Approximate values: calculated results with some random noise added.

For vacancy-assisted diffusion of substitutional tin on zirconium sites in rocksalt zirconium(III) nitride, the maximum E_saddle among steps that move the dopant at the approximate r2SCAN level of theory is 1.37 eV.
For reference, the approximate r2SCAN (0 0 1) in-plane migration barrier for interstitial silicon (Si_i) diffusion in aluminium nitride (q = +4) (remark: r2SCAN's barrier changed by +0.40 eV from the smaller supercell to the larger, so it may not be converged in the cell's size) is about 2.2 eV.
Density functional theory with approximate HSE06 puts the interfacial segregation energy relative to bulk In0.5Al0.5As for In0.5Al0.5As on In0.5Ga0.5As(001) with Cu incorporated interstitially at the interface (1.44·10¹⁴ at./cm²) at about 0.00 eV.
Note on Ta in the Ag matrix (T = 500 K): segregation free energy at grain boundaries (ΔF_seg) with approximate r2SCAN is about -0.06 eV.
Based on approximate r2SCAN, the interfacial segregation energy relative to bulk GaAs for Al0.25Ga0.75As on GaAs(001) with F incorporated interstitially at the interface (0.78·10¹⁴ at./cm²) is estimated at about -0.6 eV.
Going by approximate HSE06, the metastable donor level (+1/0) below Ec for substitutional chlorine on the oxygen site paired with substitutional fluorine on the oxygen site in sapphire (aluminum(III) oxide) should be about 1.21 eV.
The Schottky barrier height for electrons that approximate r2SCAN+rVV10 with HSE06 band edges assigns to 1L PtSe2 supported on As(01-12) (remark: this method failed a lab check: a barrier's change between two contacts, against spectra) is about -0.1 eV.
In the case of substitutional carbon on the oxygen site paired with the lithium interstitial in baddeleyite-type hafnium(IV) oxide, the association energy (> 0 is attractive) for neutral pair from neutral constituents from approximate HSE06 is 3.06 eV.
The short answer is that the approximate r2SCAN 3D migration energy Em (upper bound) for interstitial carbon (C_i) diffusion in ordered ferroelectric Hf0.5Zr0.5O2 (q = +4) is about 2.5 eV.
The metastable transition level (-3/-4) below Ec obtained with approximate HSE06 for Mg on Al's site next to a vacancy of Al in rhombohedral LaAlO3 (R-3c) is 4.0 eV.
Approximate r2SCAN with HSE06 band edges predicts the Schottky barrier height for electrons for Cr on F-terminated diamond(001) (remark: this method failed its lab check) to be about 1.1 eV.
The approximate r2SCAN+rVV10 with HSE06 band edges result for the conduction band offset of the top layer with respect to the bottom layer of monolayer ZrSe3 stacked on monolayer ZrSe2 is 0.34 eV.
Approximate r2SCAN transition level (+2/0) above Ev for a gallium vacancy paired with an oxygen vacancy in monoclinic indium gallium zinc oxide (P2/m, monoclinic, ordered arrangement of the alloy atoms) (remark: the host may rearrange around v_Ga–v_O(+2); a lower state of v_Ga–v_O(+2) may be missing): about 0.00 eV.
This section concerns cuprite Cu2O(111) covered by rhombohedral Sb2TeSe2(0001), whose conduction band offset of the film with respect to the substrate in approximate r2SCAN+rVV10 with HSE06 band edges is -0.74 eV.
Property: energy of the interstitial configuration at the interface, measured from the primary interface site; system: the fluorine interstitial defect at the interface formed by Si0.75Ge0.25 on the (110) face of silicon (1.19·10¹⁴ at./cm²) (remark: the alloy is an ordered stand-in); approximate HSE06 value: 0.0 eV.
